Machine-learning estimates, not calculations

erbium antimonide (100) grown on iron diarsenide (101)
functional: ML-estimated r²SCAN+rVV10
remark: this method failed a lab check: work of separation
ideal work of separation (W_sep): 1.6 J/m²

Pd3Sn(110) grown on chrome carbide (001)
functional: ML-estimated r²SCAN+rVV10
ideal work of separation (W_sep): 3.66 J/m²

P4/mmm CoPt(001) on P63/mmc Ta2GaC(0001)
functional: ML-estimated r²SCAN+rVV10
ideal work of separation (W_sep): 6.04 J/m²

lanthanum tristannide (100) grown on Ti2GaN(0001)
functional: ML-estimated r²SCAN+rVV10
ideal work of separation (W_sep): 3.43 J/m²

iron(100) grown on Sr3SnO(110)
functional: ML-estimated r²SCAN+rVV10
ideal work of separation (W_sep): 1.28 J/m²

hafnium digermanide (021) grown on YbHg(110)
functional: ML-estimated r²SCAN+rVV10
ideal work of separation (W_sep): 1.93 J/m²

ScNi2(111) grown on rhombohedral alumina(0001)
functional: ML-estimated r²SCAN+rVV10
remark: this method failed a lab check: work of separation
ideal work of separation (W_sep): 3.33 J/m²

Pbca ZnSb(010) on P-3m1 SrZn2P2(10-11)
functional: ML-estimated r²SCAN+rVV10
ideal work of separation (W_sep): 0.55 J/m²

Cmcm ZrTe5(010) on P-6m2 LiPd(10-10)
functional: ML-estimated r²SCAN+rVV10
ideal work of separation (W_sep): 1.36 J/m²

magnesium(0001) grown on gallium(II) sulfide (0001)
functional: ML-estimated r²SCAN+rVV10
remark: this method failed a lab check: work of separation
ideal work of separation (W_sep): 0.27 J/m²

RbHoS2(0001) grown on Fe3Al2Si3(001)
functional: ML-estimated r²SCAN+rVV10
ideal work of separation (W_sep): 0.44 J/m²

PtCoO2(01-12) grown on TiAlN2(001) [rock salt (100)]
functional: ML-estimated r²SCAN+rVV10
ideal work of separation (W_sep): 2.78 J/m²

thorium monotelluride (110) grown on AlGaN2(100) [wurtzite (11-20)]
functional: ML-estimated r²SCAN+rVV10
remark: this method failed a lab check: work of separation
ideal work of separation (W_sep): 1.8 J/m²

Nb3B4(001) grown on Ag3Sn(100)
functional: ML-estimated r²SCAN+rVV10
ideal work of separation (W_sep): 2.96 J/m²

Fm-3m Au(110) on R3m CsGeI3(11-20)
functional: ML-estimated r²SCAN+rVV10
remark: this method failed a lab check: work of separation
ideal work of separation (W_sep): 0.63 J/m²

niobium disilicide (10-10) grown on cobalt aluminide (100)
functional: ML-estimated r²SCAN+rVV10
ideal work of separation (W_sep): 5.51 J/m²

Pm-3m HfIr3(111) on Pm-3m SmRh(111)
functional: ML-estimated r²SCAN+rVV10
ideal work of separation (W_sep): 3.99 J/m²

titanium diboride (0001) grown on silver(111)
functional: ML-estimated r²SCAN+rVV10
ideal work of separation (W_sep): 3.72 J/m²

cobalt disilicide (110) grown on titanium aluminide (110)
functional: ML-estimated r²SCAN+rVV10
ideal work of separation (W_sep): 3.48 J/m²

BaNbO3(100) grown on orthorhombic strontium zirconate (101)
functional: ML-estimated r²SCAN+rVV10
remark: this method failed a lab check: work of separation
ideal work of separation (W_sep): 2.89 J/m²

SrAg5(0001) grown on HfSiS(001)
functional: ML-estimated r²SCAN+rVV10
ideal work of separation (W_sep): 0.97 J/m²

titanium aluminum carbide 312 (0001) grown on wurtzite copper(I) iodide (10-10)
functional: ML-estimated r²SCAN+rVV10
remark: this method failed a lab check: work of separation
ideal work of separation (W_sep): 2.09 J/m²

TmIn3(100) grown on cubic strontium zirconate (100)
functional: ML-estimated r²SCAN+rVV10
remark: this method failed a lab check: work of separation
ideal work of separation (W_sep): 1.27 J/m²

bismuth(01-12) grown on titanium trialuminide (112)
functional: ML-estimated r²SCAN+rVV10
ideal work of separation (W_sep): 1.52 J/m²